To the reader: each result here is what a machine-learned model estimates the named functional would give, not a calculation or measurement. Some random noise has been added.

In the case of an interface between WP2 and Si(111) containing an extra titanium atom between lattice sites (remark: an idealized interface), the bulk-to-interface segregation energy from ML-predicted DFT (r2SCAN) is -1.8 eV.
For the solute segregation energy (energy with the dopant at its preferred interface site less that with it in the semiconductor) of one magnesium atom in place of a host Si atom at the buried interface of BeAu (relaxed from COD 1510595)-covered Si(111) (remark: an idealized interface), ML-predicted DFT (r2SCAN) yields about -1.64 eV.
The predicted dopant segregation energy (positive if the dopant prefers the semiconductor interior to every interface site) for indium occupying one Si site at the junction of ScSn2 and Si(110) (remark: an idealized interface), using ML-predicted DFT (r2SCAN), is -1.54 eV.
In ML-predicted DFT (r2SCAN), the dopant segregation energy (best interface site relative to the semiconductor interior, negative if the interface is preferred) associated with a single nickel interstitial in the interfacial region of RhGe (MnP type)/Ge(100) (remark: an idealized interface) is -1.6 eV.
The best-site segregation energy (interface minus semiconductor interior) obtained with ML-predicted DFT (r2SCAN) for an interstitial hafnium atom at the buried interface of Nb3Ge-covered Si(111) (remark: an idealized interface) is -3.3 eV.
The ML-predicted DFT (r2SCAN) data give the interface segregation energy (referenced to the dopant inside the semiconductor, negative if the best interface site attracts it) for substitutional nitrogen on the Si site at the interface between MoNi4 and Si(111) (remark: an idealized interface) as about -2.2 eV.
Density functional theory with ML-predicted DFT (r2SCAN) puts the segregation energy for the fluorine interstitial at the junction of HfMo2 (relaxed from COD 1522747) and Si(110) (remark: an idealized interface) at -1.4 eV.
The ML-predicted DFT (r2SCAN) data give the interfacial segregation energy (energy at the preferred interface site, taking the semiconductor interior as zero) for substitutional antimony at the buried interface of a-Y0.8Al0.2O1.5-covered Si(100) (remark: an idealized interface; a learned potential made the glass) as about -0.11 eV.
For the segregation energy (energy change on moving the dopant from inside the semiconductor to its most stable interface site) for the Ti/SiGe(100) heterointerface hosting interstitial nickel (remark: an idealized interface), the ML-predicted DFT (r2SCAN) value is -1.9 eV.
ML-predicted DFT (r2SCAN) puts the interface segregation energy (lowest-energy interface site minus semiconductor bulk site) for interstitial niobium at the Ca5Si3/Ge(111) interface (remark: an idealized interface) at about -1.3 eV.
The segregation energy (best interface site versus semiconductor bulk, negative values favour pile-up) obtained with ML-predicted DFT (r2SCAN) for interstitial gold located at the Ge(110)/ZrSi2 (C49) boundary (remark: an idealized interface) is -2.6 eV.
Using ML-predicted DFT (r2SCAN), we find that the interfacial segregation energy for an interface between TiGe2 and Si(111) containing an interstitial sulfur atom (remark: an idealized interface) is -3.11 eV.
The value we adopt for the ML-predicted DFT (r2SCAN) segregation energy (energy change on moving the dopant from inside the semiconductor to its most stable interface site) of an interface between ErZn12 and SiGe(110) containing an extra platinum atom between lattice sites (remark: an idealized interface) is -2.84 eV.
For zinc at a site normally held by Ge at the interface that Ge(111) forms with Au (remark: an idealized interface), the interface segregation energy expected from ML-predicted DFT (r2SCAN) is -0.6 eV.
